A fitted model's guesses for materials that may not exist (not first-principles results).

crystal, space group, functional, longitudinal sound speed [km/s]
sodium lithium niobium oxide Na9Li3Nb4O16, P2/c, ML-r²SCAN, 6.3